ML estimates for real and hypothetical materials:

compound; symmetry; theory; direct optical absorption onset E_onset at 1 μm⁻¹ [eV]
S14H20O2; P-1; ML-r²SCAN+rVV10 shifted to the HSE06 gap; 4.2
C10H14I4CoN4; #15; ML-r²SCAN+rVV10 shifted to the HSE06 gap; 3.0
Cs3KSe2; #4; ML-r²SCAN+rVV10 shifted to the HSE06 gap; 3.1
Sr5Sb2O2; P4/mmm; ML-r²SCAN+rVV10 shifted to the HSE06 gap; 1.5
K2Ni2TeO6; #12; ML-r²SCAN+U shifted to the HSE06 gap; 4.9
Ba3CaGe2; #72; ML-r²SCAN shifted to the HSE06 gap; 0.5
Y3Si2O6Br5; #12; ML-r²SCAN shifted to the HSE06 gap; 5.5
BaRb2NiF6; #14; ML-r²SCAN+U shifted to the HSE06 gap; 7.0
BiHf5Si5BO24; Imm2; ML-r²SCAN+rVV10 shifted to the HSE06 gap; 2.9
KGdZnS3; #15; ML-r²SCAN+rVV10 shifted to the HSE06 gap; 3.8
Rb3CaCd2Cl9; #164; ML-r²SCAN shifted to the HSE06 gap; 5.1
Tl3Pb2Se4Cl11; #122; ML-r²SCAN+rVV10 shifted to the HSE06 gap; 3.2
Ba3Ce2HfP6; C2/m; ML-r²SCAN shifted to the HSE06 gap; 1.0
BaTaSnRhO6; P-1; ML-r²SCAN+U shifted to the HSE06 gap; 2.9
Cs3KMg3I6Cl4; #71; ML-r²SCAN shifted to the HSE06 gap + spin-orbit coupling; 4.4
Rb6US6; R-3; ML-r²SCAN+rVV10 shifted to the HSE06 gap; 2.6